Estimated by a model fitted to DFT

* ZB GaAs, first-neighbour pair formed by interstitial Na and substitutional P on the As site: ML-predicted HSE06 binding energy (positive if they attract) (Fermi level at the valence band's top) -0.04 eV
* Y2O3 in Ia-3, migration of interstitial sulfur, bixbyite, charge +2: surrogate r2SCAN activation energy for migration 1.58 eV
* β-SiC, Cu occupying one C site immediately neighbouring the N_C substitutional defect: ML-estimated HSE06 binding energy of the complex formed via Cu_C(-2) + N_C(+1) → Cu_C–N_C(-1) 1.29 eV
* orthorhombic Si2N2O, nearest-neighbor pair of interstitial N and substitutional Ag on the Si sublattice: surrogate HSE06 (remark: shallow levels aren't counted) ε(-3/-4) − E_V 5.04 eV
* Pt, vacancy-mediated Ge_Pt (V_Pt partner), fcc: estimated r2SCAN hopping barrier for long-range diffusion 0.96 eV
* AlN in P63mc, Hf hopping via vacancies, wurtzite, on Al's site, paired with a vacancy of Al, charge -2: estimated HSE06 migration barrier 2.72 eV
* hexagonal La2O3, Mg_La-Mg_La complex: estimated HSE06 binding energy for all-neutral constituents 0.7 eV
* alpha-quartz SiO2 in P3221, N_O-Na_Si pair: ML-estimated HSE06 (remark: shallow levels aren't counted) transition level above valence band (+1/0) 1.92 eV
* α-Al2O3, 1NN complex of an empty Al lattice site with P occupying one Al site: surrogate HSE06 neutral complex dissociation energy 9 eV
* InGaAs2, Re_int [+3], ordered zinc-blende: ML-r2SCAN migration energy 1.22 eV
* InGaZnO4 in P2/m, complex of substitutional aluminum on the gallium sublattice and lithium replacing an indium atom, an ordered alloy: surrogate HSE06 binding energy (positive if they attract) (Al_Ga(0) + Li_In(0) → Al_Ga–Li_In(0)) 0.04 eV
* monoclinic ZrO2, single O interstitial directly beside a single Co interstitial: ML-estimated HSE06 binding energy of the +2 complex 0.19 eV